crystal & symmetry & theory & spin-orbit-corrected cohesive energy E$_{coh}$ [eV per atom] \\
\hline
K2SnSe3 & C2/m & ML-r2SCAN+rVV10 & 3.16 \\
K$_4$Rb$_4$InTe$_6$ & #1 & ML-r2SCAN+rVV10 & 2.61 \\
KAcSO & #160 & ML-r2SCAN+rVV10 & 5.20 \\
BaGe$_2$SiSn & #107 & ML-r2SCAN meta-GGA & 3.72 \\
Y$_4$Ti$_8$Cu$_6$PdRh & #1 & ML-r2SCAN meta-GGA & 4.57 \\
Cs$_2$BH$_4$ & #11 & ML-r2SCAN+rVV10 & 2.79 \\
Mg$_2$PdAu$_3$ & #99 & ML-r2SCAN meta-GGA & 3.56 \\
Ca$_3$Ni$_2$RhPt$_6$ & #166 & ML-r2SCAN meta-GGA & 4.98 \\
NbVTe3 & C2/m & ML-r2SCAN+rVV10 & 4.19 \\
K$_4$N$_{21}$I & #63 & ML-r2SCAN+rVV10 & 4.09 \\
Mg$_6$GaAl$_5$ & #71 & ML-r2SCAN meta-GGA & 2.59 \\
BaYAgTe$_2$S & #63 & ML-r2SCAN+rVV10 & 4.50 \\